Surrogate-model predictions

compound  method  remark  work of separation [J/m2]
tetragonal Zr$_3$Ge(100) with a C15 ZrW$_2$(100) overlayer  estimated r2SCAN+rVV10  -  4.67
Pm-3m SmRh(100) on I4/mcm Mo5Ge3(100)  estimated r2SCAN+rVV10  -  3.68
orthorhombic Zn$_2$SnO$_4$(010) [spinel (110)] with a fcc Pb(111) overlayer  estimated r2SCAN+rVV10  this method failed a lab check: work of separation  1.5
cubic BaZrO$_3$(110) with a cubic Li$_2$Se(110) overlayer  estimated r2SCAN+rVV10  -  1.21
Zr(0001)–polar orthorhombic hafnia-type ZrO$_2$(100) interface  estimated r2SCAN+rVV10  this method failed a lab check: a work of adhesion's change between two substrates  2.66
cubic HfRu(110) with a fcc Au(100) overlayer  estimated r2SCAN+rVV10  -  3.74
cubic MgSe$_2$(100) with a cubic TaN(100) overlayer  estimated r2SCAN+rVV10  this method failed a lab check: work of separation  1.41
fcc Cu(111) with a cubic FeCo(110) overlayer  estimated r2SCAN+rVV10  -  3.69